Task: estimate the ML-r2SCAN+rVV10 with HSE06 band edges result for Pnma PbCl2(001) on I-42d CaGeN2(110).
Answer: VBO (film − the substrate) -1.69 eV

Task: estimate the ML-r2SCAN meta-GGA result for tetragonal Lu2OS2 (P4/nmm).
Answer: electronic dielectric permittivity εel (r2SCAN meta-GGA) 6.14

Q: What does ML-r2SCAN meta-GGA give for orthorhombic Ba6Ca2MnSnMo2O18 (Immm)?
A: The rigidity modulus is 75 GPa.

Q: What does ML-r2SCAN meta-GGA give for a (101) slab of tetragonal MgTi2Cu4 (I4/mmm)?
A: The work function φ is 3.86 eV.

Q: What does ML-r2SCAN meta-GGA give for the interchange of one V atom and one Sb atom in monoclinic V2SbS2 (P21/m) (charge: 0)?
A: The site-exchange energy for two neighboring atoms is 3.98 eV.

Task: estimate the ML model of the study of a defect (r2SCAN+rVV10, against HSE06's band edges, with one trapped carrier's self-interaction removed) result for Tl substituting for C in rhombohedral KAlSi3CS6 (R3m) (remark: further charges may be stable).
Answer: defect formation energy at mid-gap under the most favorable growth conditions 3.19 eV

Task: estimate the ML-r2SCAN meta-GGA result for a-Sn–As–Te–Se (14 at.% Sn, 40 at.% As, 26 at.% Te and 20 at.% Se) (remark: a learned potential made the glass).
Answer: dielectric constant κ (static) 25.7

Q: What does ML-HSE06 hybrid DFT give for F on O's site in SrTiSnO5 (C2/c) (remark: further charges may be stable)?
A: The (+/0) CTL above the VBM is 3.94 eV.

Q: What does ML-r2SCAN meta-GGA give for tetragonal KSr2Nb3Co8Hf5 (P4/mmm)?
A: The estimated Eg is 0.00 eV.

Task: estimate the ML-r2SCAN, quasi-harmonic to first order result for Ca2GeZrO6 (Fm-3m).
Answer: average linear CTE at room temperature (r2SCAN) 8.6 ×10⁻⁶ K⁻¹

Q: What does ML-HSE06 hybrid DFT give for the (010) surface of MgGaAg5Ge2S9 (Cm) (from the bulk band edges)?
A: The VBM depth below vacuum is 6.41 eV.

Task: estimate the ML-r2SCAN meta-GGA result for orthorhombic Pd3NbGe6 (Amm2).
Answer: rigidity modulus 51 GPa

Task: estimate the ML-HSE06 hybrid DFT result for Pb substituting for Gd in monoclinic GdTaO4 (C2/c) (remark: further charges may be stable).
Answer: (+/0) CTL above the VBM 1.21 eV

Q: What does ML-r2SCAN with HSE06 band edges give for PdIn on a diamond(110) substrate (remark: this method failed a lab check)?
A: The n-type barrier height is 4.04 eV.

Q: What does ML-r2SCAN+rVV10 give for the Cd(0001)/Sr-terminated SrZrO3(010) interface (remark: this method failed a lab check)?
A: The ideal work of separation (W_sep) is 0.66 J m-2.

Task: estimate the ML-r2SCAN+rVV10 result for Fm-3m Na2Se(111) on F-43m AlP(110) (remark: this method failed a lab check).
Answer: separation work 0.32 J m-2